Within ML-r2SCAN meta-GGA, a ZrCo2 contact to InGaAs2(001) is found to have a specific interfacial energy of 0.38 J m⁻².

a PdSn3 contact to AlGaN2(000-1) was studied in ML-r2SCAN meta-GGA, where its specific interfacial energy equals 1.75 J m⁻².

Within ML-r2SCAN meta-GGA, a Zr3Ir contact to AlN(0001) is found to have a specific interfacial energy of 1.28 J m⁻².

a Re contact to 3C-SiC(001) was studied in ML-r2SCAN meta-GGA, where its specific interfacial energy equals 2.19 J m⁻².

Cd on CdTe(110) was studied in ML-r2SCAN meta-GGA, where its specific interfacial energy equals 0.41 J m⁻².

a NiGe contact to CdTe(110) was studied in ML-r2SCAN meta-GGA, where its specific interfacial energy equals 1.13 J m⁻².

an Au3Cu contact to 6H-SiC(000-1) was studied in ML-r2SCAN meta-GGA, where its specific interfacial energy equals 1.38 J m⁻².

Within ML-r2SCAN meta-GGA, a GdSi contact to ZnS(110) is found to have a specific interfacial energy of -1.20 J m⁻².

Within ML-r2SCAN meta-GGA, a Cr3Si contact to diamond(001) is found to have a specific interfacial energy of 4.60 J m⁻².

a HfC contact to ZnSe(110) was studied in ML-r2SCAN meta-GGA, where its specific interfacial energy equals 0.41 J m⁻².

a ZrC contact to Ga2AsSb(001) was studied in ML-r2SCAN meta-GGA, where its specific interfacial energy equals 0.46 J m⁻².

YGa6 on GaSb(110) was studied in ML-r2SCAN meta-GGA, where its specific interfacial energy equals 0.29 J m⁻².

Within ML-r2SCAN meta-GGA, a Hf2Au contact to AlP(001) is found to have a specific interfacial energy of 0.55 J m⁻².

a Sm contact to c-BN(001) was studied in ML-r2SCAN meta-GGA, where its specific interfacial energy equals 1.49 J m⁻².

a RuZn3 contact to InGaP2(110) was studied in ML-r2SCAN meta-GGA, where its specific interfacial energy equals 0.81 J m⁻².

Within ML-r2SCAN meta-GGA, a TaIr contact to InAlAs2(001) is found to have a specific interfacial energy of 1.19 J m⁻².